# Values estimated by a neural network for possibly hypothetical materials

When FrDyTe4 (P4/nbm, No. 125) is calculated with ML-r²SCAN+rVV10 (remark: 4f levels left out), the predicted a_V (lowest direct gap) is 0.04 eV. We ran ML-r²SCAN on PbMgF4 (Cmc21, No. 36) and found that its predicted a_V (lowest direct gap) is -0.20 eV. When LaBiO2S (P21) is calculated with ML-r²SCAN, the predicted a_V (lowest direct gap) is 0.22 eV. When Na5Pr4Si4Se16F (P-1, No. 2) is calculated with ML-r²SCAN (remark: 4f levels left out), the predicted a_V (lowest direct gap) is 0.75 eV. We ran ML-r²SCAN+U on SbTiWO6 (R-3m) and found that its predicted a_V (lowest direct gap) is 1.89 eV. When KGd2Hf2ZrO8 (Pnma, No. 62) is calculated with ML-r²SCAN, the predicted a_V (lowest direct gap) is -0.10 eV. When Gd2Zr2O5Te2 (I4/mmm, No. 139) is calculated with ML-r²SCAN+rVV10, the predicted a_V (lowest direct gap) is 1.50 eV. When Na14Mn2Se9 (P3221, No. 154) is calculated with ML-r²SCAN+U, the predicted a_V (lowest direct gap) is -1.72 eV. We ran ML-r²SCAN on Li2Te (P2) and found that its predicted a_V (lowest direct gap) is 0.59 eV. We ran ML-r²SCAN on Ba4CuP3 (P3, No. 143) and found that its predicted a_V (lowest direct gap) is 0.77 eV. When EuHfS3 (Pnma, No. 62) is calculated with ML-r²SCAN, the predicted a_V (lowest direct gap) is 0.99 eV. When Mg15Ti3Cr2N17 (P2221, No. 17) is calculated with ML-r²SCAN, the predicted a_V (lowest direct gap) is 0.01 eV.